Predictions of a model fitted to DFT (not simulated directly)

With ML-r2SCAN+rVV10 with HSE06 band edges, we obtain for N-site O (ON) in manganese silicon nitride (space group Pna21) (in the growth that favours it most) (remark: further charges may be stable) a defect formation energy at mid-gap of 0.93 eV. With ML-r2SCAN with HSE06 band edges, we obtain for Ge-site Co (CoGe) in barium metagermanate (space group C2/c) (in the growth that favours it most) (remark: further charges may be stable) a defect formation energy at mid-gap of 0.81 eV.